ML estimates for possibly hypothetical materials (not simulated directly)

* tungsten(110) [Im-3m]/rhombohedral gallium germanium telluride (0001): ML-r²SCAN+rVV10 with HSE06 band edges (remark: this method failed a lab check) electron barrier 0.46 eV
* PtLa4SeS2 [P2/m, no. 10]: ML-r²SCAN+rVV10 estimated band gap 0.00 eV
* In2Te [R32, no. 155]: ML-r²SCAN+rVV10 mean linear thermal expansion at 300 K 20.8 ppm/K
* CsBO2 [P4_12_12, no. 92], native Cs interstitial (Cs(i)), at the chemical potential limit most favorable to the defect: ML-r²SCAN with HSE06 band edges (remark: further charges may be stable) formation energy with Fermi level in mid gap 0.90 eV
* W [Pm-3n, no. 223], dilute Pd solute: ML-DFT (r2SCAN) heat of solution from its element 0.66 eV
* nickel antimonide in contact with a-SiO2: ML-DFT (r2SCAN) (remark: a learned potential made the glass) unrelaxed work of separation 0.04 J/m²
* C14 Os2Sc(20-21) slab: ML-r²SCAN+rVV10 surface energy 2.95 J/m2
* rhombohedral RbSmSe2(10-14) on top of tetragonal hafnium silicate (101): ML-r²SCAN+rVV10 with HSE06 band edges (remark: 4f levels left out) valence offset (film less substrate) 2.66 eV
* GaMg7P8O16 [P-1, no. 2]: ML-hybrid DFT (HSE06) estimated band gap 0.49 eV
* Ga2O3 [R-3c], Pd on Ga's site: ML-r²SCAN with HSE06 band edges (remark: further charges may be stable) transition level above valence band (+1/0) 2.86 eV
* MnK3I7 [P4/mbm, no. 127]: ML-hybrid DFT (HSE06) estimated band gap 0.21 eV
* La8Ga5Ni9Sb12Au3 [R-3, no. 148]: ML-DFT (r2SCAN) formation energy -0.81 eV/atom
* film of lanthanum(111) on zinc fluoride (100): ML-r²SCAN+rVV10 (remark: this method failed a lab check) work of separation 2.47 J/m²
* TaTe2 [Ama2], (100) surface: ML-r²SCAN+rVV10 work function 4.98 eV
* Ba3NiRuSbO9 [P-3m1]: ML-r²SCAN+U hole mass 6.7 m_e
* SnAl3Mg2(11-20) slab [R-3m, no. 166]: ML-DFT-LDA work function 4.10 eV
* NiRbAsO4 [R-3, no. 148]: ML-r²SCAN+U bulk modulus 58 GPa
* film of palladium(001) on diniobium carbide (01−11): ML-r²SCAN+rVV10 (remark: this method failed a lab check) work of separation 4.40 J/m²
* film of palladium(001) on potassium chloride (001): ML-r²SCAN+rVV10 with HSE06 band edges electron barrier 2.82 eV
* a-SiO2/holmium oxide/a-HfO2 heterostructure: ML-DFT (r2SCAN) (remark: a learned potential made the glass; this method failed a lab check; the HfO2 is largely crystalline) threshold shift -0.340 V
* amorphous Ta0.04Te0.96: ML-DFT (r2SCAN) (remark: a learned potential made the glass) static dielectric constant 38.3
* SnIn2Ba6(112) slab [Immm, no. 71]: ML-RPBE adsorption energy of N by RPBE -0.58 eV
* ordered Ba0.5Sr0.5AgP [P-3m1, no. 164], temperature: 300: ML-r²SCAN+rVV10 mean lattice thermal conductivity with one isotope of each element at 300 K by the Boltzmann equation in r2SCAN 3.7 W/(m K)
* MoZrSr2Se6 [P2_1/c, no. 14]: ML-r²SCAN+U electron effective mass 0.83 m_e
* Mg3Cr in contact with a-HfSiO4: ML-DFT (r2SCAN) (remark: a learned potential made the glass) unrelaxed work of separation 1.40 J/m²
* amorphous Nb0.79B0.17Ca0.04O2.27: ML-r²SCAN+rVV10 (remark: a learned potential made the glass) Young's modulus 62 GPa
* Si0.53125Ge0.34375Sn0.125/Si on Ge(001): ML-HSE06 with spin–orbit coupling (remark: this method failed a lab check) hole barrier from the first layer into the second 0.27 eV
* PdScBC [P4/nmm, no. 129]: ML-r²SCAN, quasi-harmonic to first order mean linear thermal expansion at 300 K by r2SCAN 8.3 10⁻⁶/K
* Tl2CeSrSe2S5 [Pbcm, no. 57]: ML-r²SCAN+rVV10 electron effective mass 15.2 m_e
* Tl2AgVBr6 [P-1]: ML-r²SCAN+U+rVV10 hole mass 3.15 m_e
* SnPt5Hf [P4/mmm, no. 123]: ML-DFT (r2SCAN) plasma frequency 2.67 eV
* Ni2Co4Fe5Ge2 [I4_132, no. 214]: ML-DFT (r2SCAN) formation energy -0.08 eV/atom